* Eu4Sc8Cu3Pt9 (Pmm2): ML-DFT-r2SCAN unscreened plasma energy of free electrons 2.4 eV
* Ga2MnIr2AuAl2 (P-4m2, No. 115): ML-DFT-r2SCAN interband ε2 (5 eV) 9
* tetragonal HfO2, (001) slab: ML-DFT-r2SCAN tensile surface stress averaged over directions 2.0 N/m
* PMoO4F (P4/nmm): ML-r²SCAN+U shifted to the HSE06 gap refractive index at long wavelengths 1.9